Estimates, from a fitted model

For each compound: ML-estimated bandgap [eV]; ML-estimated highest phonon frequency [meV]
F9Ga2Li3 is 9.05 82
Br2HfI4Rb2 is 2.67 24
FeH2RbS3 is 1.86 210
In8S5.1Te9.9 is 1.26 35
In0.53Ga0.37Al0.1As0.9Sb0.1 is 0.81 43
Pr0.98Ge0.486Sb0.324Te1.21 is 0.49 25
DyO3Rh is 1.81 80
NaAs0.95Sb0.05S2 is 2.21 48
BaCClPS is 3.41 160
K2PdS2 is 1.72 43
Rb2Te0.4Se0.6 is 2.51 13
PbTe0.45Se0.35S0.19O0.01 is 0.34 10
La2.9Cd0.1Te4 is 0.74 20
ErNaO8P2Rb2 is 7.05 140
Ag6PS5F is 2.02 69
Fe2Se5Sn2 is 0.84 33